Estimates from a network trained on simulations (not calculations)

With ML-r2SCAN with HSE06 band edges, we obtain for a N_i center in hexagonal RhSCN (P6_3mc) (remark: further charges may be stable) a transition level ε(0/1-) measured from the VBM of 1.1 eV.

Calculations on Se on Te's site in Ag2InGaTe2Se2 (C2) (in the growth that favours it most) with ML-r2SCAN+rVV10 with HSE06 band edges (remark: further charges may be stable) yield a ΔHf (EF = E_VBM + Eg/2) of 0.0 eV.

Calculations on tetragonal HfTi8Mn4Rh(001) (I4/mmm) with ML-DFT (r2SCAN) yield a work function φ of 3.5 eV.

Calculations on a HfPt3/H-terminated diamond(110) Schottky junction with ML-r2SCAN with HSE06 band edges (remark: this method failed a lab check) yield an electron injection barrier of 4.9 eV.

With ML-r2SCAN+rVV10, we obtain for cubic SrF2(110) on rhombohedral B6O(01-12), fit 2 (remark: this method failed a lab check) a W_sep of 1.1 J/m².

With ML-r2SCAN+U+rVV10, we obtain for orthorhombic BiFeWO6(110) (Pna2_1) an ionisation energy of 6.4 eV.

With ML-hybrid DFT (HSE06), we obtain for silicon yttrium scandium oxynitride glass (Si0.65Y0.24Sc0.11O1.111N0.476) (remark: a learned potential made the glass) a predicted band gap (tail states included) of 4.5 eV.

With ML-DFT (r2SCAN), we obtain for trigonal Al4Mo2O9 (P-3c1) a formation energy from the elements of -2.8 eV per atom.